# Learned estimates of DFT results for real and hypothetical materials (not calculations)

When a (110)-oriented surface of CdSr3O4 [Pbcm] is calculated with ML-r²SCAN+rVV10, the ionization energy is 3.78 eV.

We ran ML-r²SCAN+rVV10 on P6/mmm LaZn5(0001) on I-42m Cu2CdSnTe4(001) (remark: this method failed a lab check) and found that its work of separation is 1.38 J/m².

We ran ML-r2SCAN on Si3W [Fm-3m] and found that its plasma frequency is 5.82 eV.

When Sb2Te2Se [I-4m2] is calculated with ML-r2SCAN, the formation energy is -0.12 eV per atom.

We ran ML-r2SCAN on FeZrSb [P6_3mc] and found that its plasma frequency is 1.82 eV.

We ran ML-r²SCAN+rVV10 with HSE06 band edges on the interface between CuZn(110) and calcium zirconate (001) and found that its electron barrier is 1.93 eV.

We ran ML-r²SCAN+rVV10 with HSE06 band edges on La on Hg's site in HgCdTe2 [Pmn21] (in the growth that favours it most) (remark: further charges may be stable) and found that its formation energy with Fermi level in mid gap is 1.17 eV.

We ran ML-r2SCAN on a (201)-oriented surface of Ag2B [Cmme] and found that its work function is 4.52 eV.

When Ba2RuO6 [P-3m1] is calculated with ML-r2SCAN, the mean lattice thermal conductivity with one isotope of each element at 300 K by the Boltzmann equation in r2SCAN is 2.06 W/(m K).

When BaSnF6 (barium hexafluorostannate) [Cmme] is calculated with ML-HSE06, the electronic permittivity is 2.19.

When BaCu2S2(100) [Pnma] on a silicon(110) [Fd-3m] substrate is calculated with ML-r²SCAN+rVV10 (remark: this method failed a lab check), the work of separation is 1.96 J/m².

We ran ML-RPBE on a (10-1)-oriented surface of Pd4CeCa3 [Pm] and found that its adsorption energy of OH by RPBE is -1.78 eV.

We ran ML-r2SCAN on Hg in Cu at 750 K and found that its free energy of segregation to grain boundaries is -0.52 eV.

When glassy (BaO)0.698(B2O3)0.163(SiO2)0.14 is calculated with ML-r²SCAN+rVV10 (remark: a learned potential made the glass), the Young's modulus is 42.8 GPa.

When the β-Ga1.75Al0.25O3/β-Ga2O3 heterojunction, coherently strained to (010)-oriented β-Al0.25In0.25Ga1.5O3 is calculated with an ML model of a dielectric-dependent hybrid+SOC (remark: this method failed a lab check), the hole barrier from the first layer into the second is 0.03 eV.

We ran ML-r²SCAN and r²SCAN+rVV10 on HfTeSe4 [P4mm] and found that its static dielectric constant is 55.3.

When Y20Zn9Ge5Au6 [P-6m2] is calculated with ML-r2SCAN, the plasma frequency is 1.68 eV.

When amorphous Ge18Sb7Se48Sr27 is calculated with ML-r2SCAN (remark: a learned potential made the glass), the static dielectric constant is 15.9.

We ran ML-r2SCAN on amorphous Mo59Ga41 oxide (remark: a learned potential made the glass) and found that its static dielectric constant is 9.8.

We ran ML-r2SCAN on a (100)-oriented surface of Sr15Si27Ag6Ge18Pt4 [P2_1/m] and found that its work function is 3.83 eV.

We ran ML-r2SCAN on YScO3 (yttrium scandate) [P6_3cm] and found that its static dielectric constant is 15.0.

We ran ML-r²SCAN+rVV10 on GaK2As2 [P2_1/c] and found that its hole mass is 1.87 m_e.

We ran ML-r2SCAN on MgCu3F8 [P1] and found that its hole mass is 20.2 m_e.

When arsenic at the germanium position (AsGe) in GeS2 (germanium disulfide) [I-42d] is calculated with ML-HSE06 (remark: further charges may be stable), the transition level above valence band (+1/0) is 1.87 eV.